Machine-learning estimates, not calculations

Formula  Space group  System  Method  Result
3C-SiC  -  first-neighbour pair formed by one B atom in place of a host Si atom and substitutional Li on the Si site  ML-HSE06  binding energy of the pair in charge state -3 -0.55 eV
monoclinic HfO2  P21/c  nearest-neighbor pair of a Li atom at an interstitial site and a V_O vacancy  estimated HSE06  pair binding energy for a Fermi level at mid-gap -0.17 eV
alpha-Al2O3  R-3c  C_Al-Sb_Al complex  ML-estimated HSE06  binding energy (positive if they attract) (C_Al(0) + Sb_Al(0) → C_Al–Sb_Al(0)) 2.02 eV
monoclinic ZrO2  -  In_Zr-N_O pair  ML-HSE06  binding energy of the complex formed via In_Zr(-1) + N_O(-1) → In_Zr–N_O(-2) -0.17 eV